Surrogate-model predictions for real and hypothetical materials:

monoclinic Y2SiO5(11-1)/cubic GaAs(100); ML-r2SCAN+rVV10 with HSE06 band edges; hole barrier from Y2SiO5 into GaAs: -3.84 eV
ordered ErRu2Sn0.5Ge0.5 (R-3m); ML-HSE (remark: 4f levels left out); estimated band gap Eg: 0.00 eV